# A fitted model's guesses for real and hypothetical materials (not simulated directly)

Ti4V4C3N3O2 [R3] was studied in ML-vdW-DF-cx, where its predicted bandgap energy equals 0.0 eV. Within ML-r2SCAN+rVV10 with HSE06 band edges, a Ti₃O(0001) contact to cubic lanthanum oxide (110) (remark: this method failed a lab check) is found to have an E_c − E_F at the interface of 0.8 eV. The (010) surface of MnO₇V₂ [P2₁/c] (from the bulk band edges) was studied in ML-HSE06, where its valence band maximum below the vacuum level equals 9.5 eV. Within ML-r2SCAN, PdZn11In [C2/m] is found to have a predicted bandgap energy of 0.0 eV.